ML-r2SCAN predicts that KSc3RuO10 (space group Pmmn) has an effective mass of electrons of 6.1 m₀.

an ML model of a dielectric-dependent hybrid + spin-orbit coupling predicts that PbSnO3/Ba0.5Sr0.5Sn0.75Ge0.25O3 on Ba0.5Sr0.5TiO3(001) (remark: this method failed a lab check) has a conduction band lineup (Ba0.5Sr0.5Sn0.75Ge0.25O3 measured from PbSnO3) of -0.77 eV.

ML-r2SCAN predicts that Ba2(O2)F5 (space group Cmmm, No. 65) has an effective mass of electrons of 9.6 m₀.

ML-r2SCAN with HSE06 band edges gives a Nb interstitial in NbCoO4 (space group Pna21, No. 33) (remark: further charges may be stable) a transition level ε(0/-1) measured from the VBM of 2.92 eV.

ML-r2SCAN gives MgIn2Ga (space group Pma2) a predicted band gap E_g of 0.00 eV.

ML-r2SCAN+U gives a (001)-oriented Sr2TmBi3WO12 surface (space group Pm, No. 6) (remark: 4f levels left out) an ionization energy of 5.00 eV.

ML-r2SCAN gives the (11-20) surface of Ti2(PO4)3 (space group R-3c) an electron work function of 7.14 eV.

ML-r2SCAN predicts that a (110)-oriented SrSc6As5Pd surface (space group I4/mmm, No. 139) has an electron work function of 3.45 eV.

ML-r2SCAN with HSE06 band edges gives diamond (111) with a Mo3Si overlayer (remark: this method failed a lab check) an n-SBH of 4.23 eV.

ML-r2SCAN gives a-Al2O3 with an IrNi metal gate, with 4.5 interfacial O atoms per nm² (remark: a learned potential made the glass; this method failed a lab check) an effective workfunction Φ_eff of 5.58 eV.

ML-HSE06 + spin-orbit coupling gives GaAsSb (12.5% Sb)/GaAsP (37.5% P) on GaAs(001) (remark: this method failed a lab check) a conduction band lineup (GaAs0.625P0.375 measured from GaAs0.875Sb0.125) of 0.25 eV.

ML-r2SCANh predicts that Ca3ScCo3O9 (space group I4/mmm, No. 139) (remark: without LO-TO splitting) has a top zone-centre optical mode of 744 cm^-1.

ML-r2SCAN predicts that Ag3In on Ga2AsSb(110) has an interfacial energy γ of 0.55 J m⁻².

ML-r2SCAN+rVV10 predicts that C20H14ClNO4 (space group P-1, No. 2) has a predicted band gap E_g of 2.36 eV.

ML-r2SCAN gives NbN on Cd2SeTe(110) an interfacial energy γ of 0.48 J m⁻².

ML-r2SCAN gives GaZrSbO6 (space group P42nm) a static dielectric constant of 17.8.

ML-r2SCAN gives Ca3SnO4 (space group P21/m, No. 11) an electronic dielectric constant of 4.64.

ML-r2SCAN predicts that Y3MgPd2 (space group P4/mmm, No. 123) has an electron-phonon resistivity at 300 K of 25.8 μΩ·cm.

ML-r2SCAN+rVV10 gives Pt (100)/ML ZrS3 an unrelaxed W_sep of 2.35 J m⁻².

ML-r2SCAN, quasi-harmonic to first order predicts that FrTa3O8 (space group P21/c, No. 14) has an average linear CTE at 300 K (r2SCAN) of 7.4 ×10⁻⁶ K⁻¹.

ML-r2SCAN gives Ba2GdSbO6 (space group Fm-3m) a predicted band gap E_g of 4.50 eV.

ML-r2SCAN predicts that InP (110) with a LaOs2 overlayer has an interfacial energy γ of -1.31 J m⁻².

ML-RPBE predicts that the (0001) surface of LiZrTiTaC2As2 (space group R3m) has a RPBE-calculated nitrogen adsorption energy ΔE_N* of 1.28 eV.

ML-r2SCAN with HSE06's shift gives (Hf0.7Zr0.21Ti0.09)O2 glass (remark: a learned potential made the glass; this method failed a lab check) a predicted E_Tauc of 4.49 eV.